Properties predicted by machine learning for materials that may not exist.

At the ML-DFT (PBEsol) level, the (2 2 1̄) facet of Al1 Ru5 Ta3 (C2, No. 5) shows a work function φ of 4.70 eV.

According to ML-DFT (PBEsol), the (1 0 1) facet of Fe1 Ga2 (I4/mmm, No. 139) has a work function φ of 4.47 eV.

At the ML-r2SCAN meta-GGA level, the (2 2 1) facet of ordered Al₀.₃₇₅In₀.₆₂₅ (Cmmm, No. 65) shows a work function φ of 3.99 eV.

According to ML-r2SCAN meta-GGA, the (114) surface of MnPd5Pt2 (I4/mmm) has a work function φ of 5.10 eV.